ML estimates for real and hypothetical materials (not first-principles results).

ML-r²SCAN run on tetragonal ErAgS₂ (space group #109) finished: optical permittivity ε_opt = 6.89
ML-HSE run on cubic Ti₂Al₂V₂IrRu (space group #216) finished: optical permittivity ε_opt = 21.4
ML-HSE06, on the structure from r2SCAN+rVV10 run on orthorhombic SnGeS₂O₈ (space group #62) finished: optical dielectric constant ε_∞ calculated with HSE06 = 3.29
ML-HSE run on triclinic BeGa₂SiN₄ (space group #2) finished: optical permittivity ε_opt = 4.66
ML-r²SCAN run on triclinic Au₃AlO₆ (space group #2) finished: optical permittivity ε_opt = 6.17
ML-r2SCAN+rVV10 and HSE06 run on orthorhombic Ba₄Sr₃Mn₄BeSe₁₂ (space group #63) finished: optical permittivity ε_opt = 5.46
ML-r²SCAN run on orthorhombic Cs₂AgNbSe₄ (space group #70) finished: ε_∞ (r2SCAN) = 4.34
ML-r²SCAN run on triclinic Lu₄Hf₃O₁₂ (space group #2) finished: ε_∞ (r2SCAN) = 4.15